Compound & Functional & Remark & Result \\
\hline
Al4C3(0001)/Ca4P2O(001) stack & ML-r2SCAN+rVV10 with HSE06 band edges & - & ΔEv (Al4C3 relative to Ca4P2O) -0.13 eV \\
AgGaTe2(110)/NaCl(110) stack, coincidence cell 2 & ML-r2SCAN+rVV10 with HSE06 band edges & - & ΔEv (AgGaTe2 relative to NaCl) 3.52 eV \\
Ta3N5(110)/Te(10-10) stack & ML-r2SCAN+rVV10 with HSE06 band edges & - & ΔEv (Ta3N5 relative to Te) -1.38 eV \\
P-6c2 BaTiSi3O9(0001) on R-3m Sb2Te3(0001) & ML-r2SCAN+rVV10 with HSE06 band edges & - & ΔEv (BaTiSi3O9 relative to Sb2Te3) -3.14 eV \\
BaO(100)/HgCdTe2(100) [zincblende (110)] stack & ML-r2SCAN+rVV10 with HSE06 band edges & - & ΔEv (BaO relative to HgCdTe2) -0.97 eV \\
Tm2O2S(0001)/tetragonal BaTiO3(210) stack & ML-r2SCAN+rVV10 with HSE06 band edges & 4f levels left out & ΔEv (Tm2O2S relative to BaTiO3) 0.74 eV \\
Pm-3m SrTiO3(100) on P42/mbc SeO2(100) & ML-r2SCAN+rVV10 with HSE06 band edges & - & ΔEv (SrTiO3 relative to SeO2) 2.86 eV \\
KN3(112)/BaZrO3(100) stack & ML-r2SCAN+rVV10 with HSE06 band edges & - & ΔEv (KN3 relative to BaZrO3) 0.01 eV \\
P63/mmc WS2(0001) on Pnma PbBr2(001) & ML-r2SCAN+rVV10 with HSE06 band edges & - & ΔEv (WS2 relative to PbBr2) 1.34 eV \\
Ibam SiS2(110) on P-1 Nb2Se9(001) & ML-r2SCAN+rVV10 with HSE06 band edges & - & ΔEv (SiS2 relative to Nb2Se9) -1.12 eV \\
Fm-3m SrTe(100) on P4/nmm NdOBr(001) & ML-r2SCAN+rVV10 with HSE06 band edges & 4f levels left out & ΔEv (SrTe relative to NdOBr) 3.18 eV \\
Fm-3m LiCl(100) on Fd-3m Bi2Sn2O7(110) & ML-r2SCAN+rVV10 with HSE06 band edges & - & ΔEv (LiCl relative to Bi2Sn2O7) -0.40 eV \\